crystal, space group, theory, mean electron mass [m_e]
TlAgAl2Cl8, R-3, ML-r2SCAN+rVV10, 0.67
K2SiSe3, C2/m, ML-r²SCAN, 0.92